Estimates from a network trained on simulations for possibly hypothetical materials (not simulated directly):

Hf2(CN2)F6 (P42/mcm) was studied in ML-r2SCANh, where its static relative permittivity equals 8.4.

Within ML-DFT-r2SCAN, Sr3Sn2O7 (I4/mmm) is found to have a static relative permittivity of 25.1.